Estimates for ideal, clean interfaces

Task: estimate the ML-predicted r2SCAN+rVV10 result for cubic Fe3Al(100)/rhombohedral Ba3Nb2O8(01-12) (remark: this method failed a lab check: work of separation).
Answer: work of interfacial separation 1.02 J m-2

Q: What does ML-predicted r2SCAN+rVV10 give for hexagonal Mg(10-11)/trigonal La2O2Se(01-11) (remark: this method failed a lab check: work of separation)?
A: The work of interfacial separation is 0.7 J m-2.

Q: What does ML-predicted r2SCAN+rVV10 give for cubic KMgH3(110)/hexagonal YSF(10-10)?
A: The work of interfacial separation is 0.69 J m-2.

Task: estimate the ML-predicted r2SCAN+rVV10 result for monoclinic Ni5Ge3(110)/rhombohedral NiS(11-20).
Answer: work of interfacial separation 1.91 J m-2

Q: What does ML-predicted r2SCAN+rVV10 give for the interface between Ti(0001) and AlF3(11−20) (rhombohedral trifluoride structure) (remark: this method failed a lab check: a work of adhesion's change between two substrates)?
A: The work of separation (WoS) is 1.38 J m-2.

Task: estimate the ML-predicted r2SCAN+rVV10 result for TiSi2(010) [Cmcm]/cubic Ta3Al2C(100).
Answer: work of interfacial separation 3.96 J m-2

Q: What does ML-predicted r2SCAN+rVV10 give for the interface between Ta(110) and B-terminated NbB2(0001) (aluminium diboride structure) (remark: this method has passed no lab check, and failed one on pairs that react)?
A: The work of separation (WoS) is 6.62 J m-2.

Q: What does ML-predicted r2SCAN+rVV10 give for Cmcm TaB(010) on I-43d Cu15Si4(110)?
A: The work of interfacial separation is 4.49 J m-2.

Q: What does ML-predicted r2SCAN+rVV10 give for orthorhombic SrSn(001)/hexagonal BeO(11-20) (remark: this method failed a lab check: work of separation)?
A: The work of interfacial separation is 0.37 J m-2.

Q: What does ML-predicted r2SCAN+rVV10 give for cubic Ac(100)/cubic NbN(100)?
A: The work of interfacial separation is 1.72 J m-2.

Q: What does ML-predicted r2SCAN+rVV10 give for monoclinic CuAl(001)/tetragonal CaHBr(001) (remark: this method failed a lab check: work of separation)?
A: The work of interfacial separation is 0.36 J m-2.

Q: What does ML-predicted r2SCAN+rVV10 give for tetragonal Sr4As2O(001)/rhombohedral InBO3(10-14)?
A: The work of interfacial separation is 1.16 J m-2.

Q: What does ML-predicted r2SCAN+rVV10 give for cubic MgAg(100)/orthorhombic LiC(101) (remark: this method failed a lab check: work of separation)?
A: The work of interfacial separation is 0.95 J m-2.

Q: What does ML-predicted r2SCAN+rVV10 give for tetragonal LaOF(001)/tetragonal HgCdTe2(001) [zincblende (100)]?
A: The work of interfacial separation is 0.31 J m-2.

Task: estimate the ML-predicted r2SCAN+rVV10 result for orthorhombic Nb2C(011)/cubic Nb(110).
Answer: work of interfacial separation 3.58 J m-2

Q: What does ML-predicted r2SCAN+rVV10 give for the interface between Li(110) and LiTaO3(10−10) (lithium niobate structure) (remark: this method failed a lab check: a work of adhesion's change between two substrates)?
A: The work of separation (WoS) is 1.49 J m-2.

Q: What does ML-predicted r2SCAN+rVV10 give for cubic TiRe(110)/cubic LaSn3(100)?
A: The work of interfacial separation is 3.24 J m-2.

Q: What does ML-predicted r2SCAN+rVV10 give for orthorhombic Ir2Si(001)/rhombohedral Sr2NBr(0001) (remark: this method failed a lab check: work of separation)?
A: The work of interfacial separation is 0.45 J m-2.

Q: What does ML-predicted r2SCAN+rVV10 give for tetragonal V3S(110)/cubic DyNiSb(100) (remark: this method failed a lab check: work of separation)?
A: The work of interfacial separation is 2.48 J m-2.

Q: What does ML-predicted r2SCAN+rVV10 give for tetragonal TaNi2(001)/tetragonal BaTiO3(100) (remark: this method failed a lab check: work of separation)?
A: The work of interfacial separation is 2.24 J m-2.

Task: estimate the ML-predicted r2SCAN+rVV10 result for the interface between Cu3Au(111) and N-terminated Ta2N(11−21) (ε-Fe2N structure) (remark: this method has passed no lab check, and failed one on pairs that react).
Answer: work of separation (WoS) 2.05 J m-2

Q: What does ML-predicted r2SCAN+rVV10 give for P63/mcm Ti5Si3(0001) on Pm-3m TiRe(100)?
A: The work of interfacial separation is 5.22 J m-2.

Q: What does ML-predicted r2SCAN+rVV10 give for P63/mmc V2AlC(10-10) on Fm-3m TaC(100)?
A: The work of interfacial separation is 1.62 J m-2.

Q: What does ML-predicted r2SCAN+rVV10 give for hexagonal Be(0001)/orthorhombic InVO4(011) (remark: this method failed a lab check: work of separation)?
A: The work of interfacial separation is 1.36 J m-2.

Q: What does ML-predicted r2SCAN+rVV10 give for the interface between RuAl(110) and N-terminated Ti3AlN(001) (antiperovskite structure) (remark: this method has passed no lab check, and failed one on pairs that react)?
A: The work of separation (WoS) is 3.78 J m-2.

Q: What does ML-predicted r2SCAN+rVV10 give for monoclinic GdNbO4(010)/monoclinic YNbO4(010)?
A: The work of interfacial separation is 1.95 J m-2.

Q: What does ML-predicted r2SCAN+rVV10 give for cubic VN(100)/orthorhombic CaH2(011) (remark: this method failed a lab check: work of separation)?
A: The work of interfacial separation is 1.58 J m-2.

Q: What does ML-predicted r2SCAN+rVV10 give for P-6m2 TaN(10-11) on P-6m2 WC(10-10)?
A: The work of interfacial separation is 5.33 J m-2.

Q: What does ML-predicted r2SCAN+rVV10 give for P-6m2 WC(11-20) on I4/mcm Ba3SiO5(110) (remark: this method failed a lab check: work of separation)?
A: The work of interfacial separation is 1.98 J m-2.

Q: What does ML-predicted r2SCAN+rVV10 give for R-3m KLaS2(10-14) on P-4m2 CdZnTe2(100) [zincblende (110)]?
A: The work of interfacial separation is 0.45 J m-2.

Q: What does ML-predicted r2SCAN+rVV10 give for hexagonal WC(10-10)/cubic AlAs(100) (remark: this method failed a lab check: work of separation)?
A: The work of interfacial separation is 2.29 J m-2.

Q: What does ML-predicted r2SCAN+rVV10 give for Im-3m Na(100) on R-3m Ti8C5(01-12)?
A: The work of interfacial separation is 0.85 J m-2.